Machine-learned estimates follow: all values approximate what the named method would give, and none is a calculation or measurement. Some random noise has been added.

According to ML-predicted HSE06, the binding energy (neutral pair relative to its separate neutral parts, positive if bound) for Ag on a host lattice site and a single Cu interstitial in adjacent positions in the germanium lattice equals 1.17 eV.
Our ML-predicted r2SCAN estimate of the segregation energy (negative when the best interface site is more stable than a site inside the semiconductor) for Bi at a site normally held by Ge at the interface between TiSi and Ge(111) (remark: an idealized interface) is -1.3 eV.
The ML-predicted HSE06 data give the interstitial detachment energy (cost of moving the added interstitial far from the cluster, all species neutral) for the dopant-decorated vacancy Si2V in germanium with a single F interstitial attached as 2.7 eV.
The entry for Pd5B2 on Ge(111) with the Ti interstitial at the interface (remark: an idealized interface) records the ML-predicted r2SCAN interface segregation energy as -1.6 eV.
The ML-predicted HSE06 prediction for the cumulative binding energy of a cluster of two Ge and two C substituted next to a vacancy in silicon (remark: all defects neutral) is 1.9 eV.
Note on interstitial vanadium at the SiGe(110) face beneath a layer of La (fcc) (remark: an idealized interface): segregation energy (energy change on moving the dopant from inside the semiconductor to its most stable interface site) with ML-predicted r2SCAN is about -2.06 eV.
The ML-predicted r2SCAN data give the interfacial dopant segregation energy for substitutional Ge at the junction of amorphous Y0.8Sr0.2O1.4 and Si(001) (remark: an idealized interface; a learned potential made the glass) as -0.2 eV.
The table lists the ML-predicted r2SCAN+rVV10 work of separation for MoSi2(001) (molybdenum disilicide structure) covered first with 9.8 C atoms per square nanometre and then with Cu(001) (remark: this method has passed no lab check, and failed one on pairs that react) as 1.8 J/m².
System: a complex of Au occupying one Ge site and Cu at an interstitial site at nearest-neighbour separation in Ge (Fd-3m); functional: ML-predicted HSE06; neutral complex binding energy: 1.3 eV.
Question: For anatase TiO2 with Pt at an interstitial site sitting right next to Te on the O sublattice, what is the binding energy (separated minus paired, all defects neutral) in ML-predicted HSE06? Answer: 0.8 eV.
Using ML-predicted HSE06, we find that the pair stabilization energy (energy saved by combining two neutral defects into a neutral complex) for the V_Si defect and one Al atom in place of a host Zr atom side by side in zircon, ZrSiO4 is 1.7 eV.
Method: ML-predicted r2SCAN; property: interface segregation energy (referenced to the dopant inside the semiconductor, negative if the best interface site attracts it); structure: an interstitial vanadium atom at an interface site in the amorphous Ba0.8La0.2O1.1/Si(001) stack (remark: an idealized interface; a learned potential made the glass); value: -0.78 eV.
For the pair dissociation energy (energy needed to split the neutral pair into isolated neutral defects) of the nearest-neighbour configuration of an interstitial O atom and B substituting for Si in SiGe (F-43m), ML-predicted HSE06 yields 0.4 eV.
The ML-predicted HSE06 number for the binding energy (drop in energy from two distant neutral defects to one neutral pair) of the 1NN complex of an extra Zr atom on the monolayer with the Sc-on-Te substitution in monolayer MoTe2 is -0.10 eV.
Within ML-predicted HSE06, the pair stabilization energy (energy saved by combining two neutral defects into a neutral complex) for a pair of adjacent defects in Ge comprising interstitial F and the Co-on-Ge substitution comes to 1.17 eV.
The interfacial segregation energy (energy at the preferred interface site, taking the semiconductor interior as zero) that ML-predicted r2SCAN assigns to interstitial Pt at the boundary between Si(110) and a film of NiSi2 (fluorite type) (remark: an idealized interface) is about -1.3 eV.
